Machine-learning estimates, not calculations

Crystal	Method	Remark	Work of separation [J/m²]
Pnma NiGe(101) on Cmcm HfTe5(010)	surrogate r²SCAN+rVV10	-	0.96
Immm Ti3B4 (001) covered by Im-3m Nb (110)	surrogate r²SCAN+rVV10	-	3.39
R-3m PdCoO2(0001) on P63/mmc Tm(0001)	surrogate r²SCAN+rVV10	-	6.53
Fm-3m NbN (100) covered by Fm-3m La (111)	surrogate r²SCAN+rVV10	-	2.45
P63mc CuI (10-10) covered by R-3 ZnPdF6 (12-32)	surrogate r²SCAN+rVV10	-	0.78
Fddd TiGe2(001) on P4/mmm TaRu(110)	surrogate r²SCAN+rVV10	-	3.92
Fd-3m LaRh2 (111) covered by I4/mcm W5Si3 (101)	surrogate r²SCAN+rVV10	-	3.46
R-3m Bi2Te2S (0001) covered by P63/mmc V2AlC (0001)	surrogate r²SCAN+rVV10	this method failed a lab check: work of separation	1.73
I4/mcm Mo2B(101) on I4/mmm NbPd3(101)	surrogate r²SCAN+rVV10	-	5.38
P63/mmc Tm (0001) covered by Pnnm Ti2Se (010)	surrogate r²SCAN+rVV10	-	3.01
Ti (0001) on top of LaGaO3 (120) (orthorhombic perovskite type)	surrogate r²SCAN+rVV10	this method failed a lab check: a work of adhesion's change between two substrates	3.28
I-42m Cu2CdSnTe4 (101) covered by Pnma PtGe (001)	surrogate r²SCAN+rVV10	this method failed a lab check: work of separation	1.29
Amm2 KNbO3 (100) covered by P63/mcm Zr5Al3C (10-10)	surrogate r²SCAN+rVV10	this method failed a lab check: work of separation	0.66
P4/mmm NbIr(101) on I4/mcm Ta5Si3(110)	surrogate r²SCAN+rVV10	-	4.85
Fd-3m YPt2 (110) covered by C2/m NbSb2 (20-1)	surrogate r²SCAN+rVV10	-	2.41
Pnma SrY2O4 (001) covered by P21/m Nb2Se3 (10-1)	surrogate r²SCAN+rVV10	this method failed a lab check: work of separation	1.5
Fm-3m K2Pt (111) covered by P63/mmc ZrNi3 (0001)	surrogate r²SCAN+rVV10	this method failed a lab check: work of separation	1.7
P6422 TaSi2 (10-11) covered by P-31m Ta2N (10-10)	surrogate r²SCAN+rVV10	-	3.79
Fm-3m ZrB12 (111) covered by P63/mmc Nb4AlC3 (0001)	surrogate r²SCAN+rVV10	-	7.84
P63/mmc Hf(10-10) on I4/mmm ZrH2(112)	surrogate r²SCAN+rVV10	-	3.69
Pa-3 MgTe2 (100) covered by P63/m Nb3Se4 (10-10)	surrogate r²SCAN+rVV10	this method failed a lab check: work of separation	1.12
I-42m Cu2HgSiTe4(110) on Fm-3m Na2Se(110)	surrogate r²SCAN+rVV10	-	0.74
I4/mmm TiH2 (112) covered by Pm-3m SrMg (100)	surrogate r²SCAN+rVV10	-	1.62
P63/mmc WB2 (0001) covered by Pm-3m Ti3AlN (110)	surrogate r²SCAN+rVV10	-	5.33
Imma BaAg2(011) on Pnma Pt2Ge3(100)	surrogate r²SCAN+rVV10	-	1.72
Fm-3m TiC(100) on P42/mnm Ti2N(110)	surrogate r²SCAN+rVV10	-	3.66
P-3m1 Ag2F (01-11) covered by P6/mmm ScB2 (11-20)	surrogate r²SCAN+rVV10	-	2.65
Pnma Cs2S(001) on I-42d MgSiAs2(110)	surrogate r²SCAN+rVV10	-	0.55
Fm-3m Al (111) covered by P63/mmc Zr2InN (0001)	surrogate r²SCAN+rVV10	-	3.47
Pn-3m SiC2N4 (100) covered by P4/mmm TiAlN2 (110) [rock salt (100)]	surrogate r²SCAN+rVV10	this method failed a lab check: work of separation	1.48
I41/amd LuPO4 (100) covered by Pbcn W2C (101)	surrogate r²SCAN+rVV10	this method failed a lab check: work of separation	1.5
Fm-3m NaCl (100) covered by Im-3m V (110)	surrogate r²SCAN+rVV10	this method failed a lab check: work of separation	0.43